# Estimates from a network trained on simulations for possibly hypothetical materials (not first-principles results)

When Hf3ThI4Cl4 [C2/m] is calculated with ML-r²SCAN+rVV10, the predicted band-gap energy is 0.57 eV.
We ran ML-r2SCAN meta-GGA on AuSc₂B₃ [#164] and found that its predicted band-gap energy is 0.00 eV.
We ran ML-DFT (PBEsol) on W2IrN [P6/m] and found that its predicted band-gap energy is 0.00 eV.
When Ga₄Pd₃₀As [#12] is calculated with ML-r2SCAN meta-GGA, the predicted band-gap energy is 0.00 eV.
We ran ML-r2SCAN meta-GGA on VTi₈Sb₂ [#71] and found that its predicted band-gap energy is 0.00 eV.
We ran ML-r2SCAN meta-GGA on Y6MgAl [I4/mmm] and found that its predicted band-gap energy is 0.00 eV.
We ran ML-r2SCAN meta-GGA on CoInZnHfLa₃ [#187] and found that its predicted band-gap energy is 0.00 eV.
When Sn₃Pt₂RuLa₃ [#189] is calculated with ML-r2SCAN meta-GGA, the predicted band-gap energy is 0.00 eV.